Surrogate-model predictions

monoclinic Pt3Si(10-1)/orthorhombic BaZnF4(110) by estimated r2SCAN+rVV10 (remark: this method failed a lab check: work of separation) → work of separation 1.2 J/m²
tetragonal TiAl(101)/cubic CoAl(110) by estimated r2SCAN+rVV10 → work of separation 3.9 J/m²